Please note that all values here are machine-learned estimates of the indicated method's results, not actual calculations or measurements. Some random noise has been added.

The ML-estimated r2SCAN result for the segregation energy (dopant energy at the best interface site minus that inside the semiconductor) of one B atom in an interstitial position at the plane of contact between amorphous Zr0.9Al0.1O1.95 and Si(001) (remark: an idealized interface; a learned potential made the glass) is -2.6 eV.
According to ML-estimated r2SCAN, the segregation energy (best interface site versus semiconductor bulk, negative values favour pile-up) for substitutional Mg at the interface that Si(110) forms with Ru (remark: an idealized interface) equals -3.2 eV.
The predicted segregation energy (best interface site versus semiconductor bulk, negative values favour pile-up) for an extra vanadium atom between lattice sites at the interface of Si(001) with an overlayer of Nb (remark: an idealized interface), using ML-estimated r2SCAN, is -2.39 eV.
In the case of Al on a host lattice site at the interface of Si(001) with an overlayer of amorphous ErLaO3 (remark: an idealized interface; a learned potential made the glass), the best-site segregation energy from ML-estimated r2SCAN is -0.63 eV.
The predicted bulk-to-interface transfer energy (dopant energy at the best interface site minus that in the semiconductor) for a single N atom replacing Si sitting between the Sr film and the Si(110) surface (remark: an idealized interface), using ML-estimated r2SCAN, is -4.0 eV.
When Ru at an interstitial site at the interface of Ge(001) with an overlayer of Ti5Ge3 (remark: an idealized interface) is treated with ML-estimated r2SCAN, the dopant segregation energy is -3.42 eV.
In this work, the solute segregation energy (energy with the dopant at its preferred interface site less that with it in the semiconductor) for Sb on the Si sublattice placed at the W (bcc)-on-Si(001) interface (remark: an idealized interface) at the ML-estimated r2SCAN level is -0.8 eV.
Within the ML-estimated r2SCAN approximation, the solute segregation energy (energy with the dopant at its preferred interface site less that with it in the semiconductor) for an interface between Nb2Se3 and Si(110) containing one Ta atom in an interstitial position (remark: an idealized interface) takes the value -1.1 eV.
